formula	space group	case	method	γ_surf [J/m²]
SrErAl3SiO3N4(11-20) surface	P6_3mc, #186	-	ML-r²SCAN	1.87
Ga5Al4	I4/mmm	(100) surface	ML-r²SCAN	0.66
MgHg4S5	I-4m2	(100) surface	ML-r²SCAN+rVV10	0.39
Sr5Pt2Al5(001) surface	C2/m, #12	-	ML-r²SCAN	0.60
Mn2Fe3Sb4(101) surface	P4_2/m, #84	-	ML-r²SCAN	0.57
La4Sn5Si2(013) surface	Pmm2, #25	-	ML-r²SCAN	0.68
LaCuSb2Te5	Cc	(010) surface	ML-r²SCAN+rVV10	0.49
Pd2TiS6(03-32) surface	P321, #150	-	ML-r²SCAN+U	0.44